Within ML-r2SCAN+rVV10, KNaIn₂Sb₈ in P2₁/m is found to have an electron effective mass along c of 0.36 m0.
Within ML-r2SCAN meta-GGA, Co7Al in R-3m is found to have a magnitude of the spin polarisation of the Fermi-level density of states of 59.9 %.